Estimated by a model fitted to DFT

[surrogate r2SCAN+rVV10] Pd₂B (101) deposited on InTe (111): interface separation energy = 1.65 J m⁻²